Estimates from a network trained on simulations for real and hypothetical materials (not calculations):

1. Zr dissolved in Rh at 800 K: ML-r2SCAN meta-GGA GB segregation free energy -0.53 eV
2. Sb dissolved in Ni at 850 K: ML-r2SCAN meta-GGA GB segregation free energy -0.72 eV